Estimates for ideal, clean interfaces

Within ML-r2SCAN+rVV10, hexagonal ScTe (10-10)/rhombohedral Cs2O (0001) (remark: this method failed a lab check: work of separation) is found to have a work of separation per unit area of 0.27 J/m2. Within ML-r2SCAN+rVV10, tetragonal MnPd (110)/trigonal Hf2N2S (01-11) (remark: this method failed a lab check: work of separation) is found to have a work of separation per unit area of 1.59 J/m2. Within ML-r2SCAN+rVV10, Ag (111) bonded to Sn-terminated Zr2SnC (0001) (remark: this method has passed no lab check, and failed one on pairs that react) is found to have an interface separation energy of 1.97 J/m2. Within ML-r2SCAN+rVV10, bcc W (111)/orthorhombic YSi (010) is found to have a work of separation per unit area of 3.57 J/m2. cubic Mo3Ga (111)/zircon-type TbVO4 (100) was studied in ML-r2SCAN+rVV10 (remark: this method failed a lab check: work of separation), where its work of separation per unit area equals 1.9 J/m2. Within ML-r2SCAN+rVV10, orthorhombic Fe3Al2Si4 (010)/bcc Li (110) is found to have a work of separation per unit area of 2.08 J/m2. fcc Pt (110)/orthorhombic GeSe (100) was studied in ML-r2SCAN+rVV10 (remark: this method failed a lab check: work of separation), where its work of separation per unit area equals 2.52 J/m2. Within ML-r2SCAN+rVV10, palmierite-type Ba3P2O8 (0001)/rhombohedral IrF3 (01-12) is found to have a work of separation per unit area of 0.49 J/m2. orthorhombic YSi (111)/orthorhombic Ag2SO4 (011) was studied in ML-r2SCAN+rVV10 (remark: this method failed a lab check: work of separation), where its work of separation per unit area equals 1.74 J/m2. cubic AlAs (110)/perovskite NdScO3 (100) was studied in ML-r2SCAN+rVV10, where its work of separation per unit area equals 1.95 J/m2. Within ML-r2SCAN+rVV10, R-3m Y2C(10-14) on P63/mmc Ru(10-11) is found to have a work of separation per unit area of 3.27 J/m2. Within ML-r2SCAN+rVV10, monoclinic Ni3Sn4 (100)/cubic Cu3TaSe4 (100) (remark: this method failed a lab check: work of separation) is found to have a work of separation per unit area of 1.5 J/m2. Within ML-r2SCAN+rVV10, Fm-3m NbN(100) on Pnma Pt2Ge3(100) is found to have a work of separation per unit area of 1.87 J/m2. Within ML-r2SCAN+rVV10, cubic ThN (100)/CsCl-type NdCd (110) is found to have a work of separation per unit area of 1.8 J/m2. half-Heusler VFeSb (110)/trirutile Bi2MgO6 (110) was studied in ML-r2SCAN+rVV10, where its work of separation per unit area equals 4.8 J/m2. Cmc21 MoP2(010) on Fm-3m NbN(100) was studied in ML-r2SCAN+rVV10, where its work of separation per unit area equals 1.76 J/m2. trigonal HfTe2 (0001)/rhombohedral MoB2 (10-14) was studied in ML-r2SCAN+rVV10, where its work of separation per unit area equals 0.75 J/m2. tetragonal Cu2S (101)/trigonal CaMg2Sb2 (0001) was studied in ML-r2SCAN+rVV10, where its work of separation per unit area equals 0.69 J/m2. Within ML-r2SCAN+rVV10, I4/mcm Cr5B3(112) on I4/mmm Ba2PbO4(112) (remark: this method failed a lab check: work of separation) is found to have a work of separation per unit area of 3.53 J/m2. cubic Nb3Sn (111)/hexagonal C (0001) was studied in ML-r2SCAN+rVV10, where its work of separation per unit area equals 0.88 J/m2. Within ML-r2SCAN+rVV10, Co (0001) bonded to B-terminated MoB2 (0001) (remark: this method has passed no lab check, and failed one on pairs that react) is found to have an interface separation energy of 4.58 J/m2. P3121 BeF2(10-10) on I-42d CuInS2(103) was studied in ML-r2SCAN+rVV10, where its work of separation per unit area equals 0.9 J/m2. Within ML-r2SCAN+rVV10, tetragonal NbAs (001)/cubic LaSn3 (100) is found to have a work of separation per unit area of 3.5 J/m2. Within ML-r2SCAN+rVV10, monoclinic BiVO4 (010)/cubic Rb2TeCl6 (100) is found to have a work of separation per unit area of 0.29 J/m2.